Estimates for ideal, clean interfaces

estimated r2SCAN+rVV10 predicts that the R-3c AlF3(01-12)/P2_12_12_1 ZnO2H2(001) interface has a work of separation of 1.89 J/m².

estimated r2SCAN+rVV10 gives the Pmmn TaNi3(010)/Pm-3m LaPd3(110) interface a work of separation of 4.02 J/m².

estimated r2SCAN+rVV10 predicts that the Im-3m K(100)/P2/c GdTaO4(001) interface (remark: this method failed a lab check: work of separation) has a work of separation of 0.79 J/m².

estimated r2SCAN+rVV10 gives the Pm-3m ScRh3(111)/P6_3/mmc V2AlC(0001) interface a work of separation of 5.7 J/m².